According to ML-r2SCAN with HSE06 band edges, a Si substitutional on N in Ca3BN3 [P4/mmm, tetragonal] (remark: further charges may be stable) has an acceptor ionization energy (−/0) of 0.4 eV.
At the ML-r²SCAN level, Ba2Sr3Sc5Si5 [P-6m2] shows a shear modulus of elasticity of 27 GPa.